PtCoO2(0001) deposited on HfSe3(001); ML-r²SCAN+rVV10; shortest interatomic distance across the interface: 2.40 angstrom
HfGa2MoO6 (C2/c), at 300 K; ML-r²SCAN+U; anharmonic linewidth/frequency (heat-capacity-weighted, %): 1.21
Si3NbIn2C2 (P3m1); ML-DFT-r2SCAN; product of resistivity and electron mean free path along the least favourable axis: 116 ×10⁻¹⁶ Ω m²
Fe3Mg2GeSi2N8 (P-4); ML-DFT-r2SCAN; crystal binding energy relative to isolated atoms: 5.02 eV atom⁻¹